Machine-learning estimates, not calculations

formula & method & work of separation [J m⁻²] \\
\hline
P6422 TaSi2(10-10) on Pm-3m ZrRu(110) & estimated r2SCAN+rVV10 & 4.37 \\
I4/mmm Pa(110) on Im-3m Ta(110) & estimated r2SCAN+rVV10 & 4.03 \\
film of orthorhombic SrZrO$_{3}$(001) on orthorhombic NiFe$_{2}$O$_{4}$(100) [spinel (110)] & estimated r2SCAN+rVV10 & 3.02 \\
P212121 BaSiO3(001) on Cmce LaOS(110) & estimated r2SCAN+rVV10 & 0.67 \\